Estimates from a network trained on simulations for real and hypothetical materials (not calculations):

SiSbBr3Cl6 in C2/c | ML-r²SCAN | G 3.72 GPa
Fe₁₆Gd₈H₃N₃ in Cmmm, #65 | ML-r²SCAN+rVV10 | G 55 GPa